Surrogate-model predictions

Within ML-predicted DFT-HSE06, the (Zr_Hf + Si_O) complex in baddeleyite-type HfO2 is found to have a binding energy (positive if they attract) (between neutral defects) of 0.16 eV.

Within ML-DFT-HSE06, the (Cr_i + C_Ga) complex in GaN (remark: shallow levels aren't counted) is found to have a transition level above valence band (+4/+3) of 0.13 eV.

Within ML-DFT-HSE06, vacancy-assisted diffusion of substitutional Si on Cd sites in CdTe (q=0) is found to have a migration barrier of 2.08 eV.

Within estimated DFT-HSE06, Cl on N's site next to W on Al's site in wurtzite AlN in P63mc is found to have a binding energy (positive if they attract) (Cl_N(+2) + W_Al(+1) → Cl_N–W_Al(+3)) of -0.78 eV.

Within ML-DFT-HSE06, the (N_O + C_O) complex in ZnO is found to have a binding energy (positive if they attract) (Fermi level at the conduction band's bottom) of -0.04 eV.

The (Mn_Zr + Ca_Hf) complex in monoclinic ordered Hf0.5Zr0.5O2 in Pc, no. 7 (an ordered alloy) was studied in ML-estimated DFT-HSE06 (remark: shallow levels aren't counted), where its transition level above valence band (+1/0) equals 0.95 eV.

Within ML-DFT-HSE06, the (Na_i + O_Si) complex in α-quartz SiO2 in P3221, no. 154 is found to have a binding energy (positive if they attract) (between neutral defects) of 5.17 eV.

Within surrogate DFT-HSE06, Al on Si's site next to interstitial Mn in diamond cubic Si in Fd-3m is found to have a binding energy (positive if they attract) (Al_Si(-1) + Mn_i(+1) → Al_Si–Mn_i(0)) of 0.73 eV.

Within estimated DFT-r2SCAN, migration of the Cr interstitial in ZnSe (q=0) is found to have a migration barrier of 0.56 eV.

Within ML-estimated DFT-HSE06, the (Y_In + Be_In) complex in CuAu-I ordered In0.5Ga0.5As in P-4m2, no. 115 (an ordered alloy) is found to have a binding energy (positive if they attract) (Be_In(-1) + Y_In(0) → Be_In–Y_In(-1)) of 0.08 eV.

The (Sb_Ga + Hf_Ga) complex in β-Ga2O3 in C2/m, no. 12 was studied in estimated DFT-HSE06, where its binding energy (positive if they attract) (Hf_Ga(+1) + Sb_Ga(0) → Hf_Ga–Sb_Ga(+1)) equals 0.16 eV.

Within ML-estimated DFT-HSE06, migration of the Pt interstitial in MgO (q=0) is found to have a migration barrier of 0.89 eV.